Estimates for ideal, clean interfaces

Within surrogate r2SCAN+rVV10, a face-centered cubic Pb (111)/D03 LaMg₃ (111) junction is found to have an interfacial work of separation of 1.8 J/m².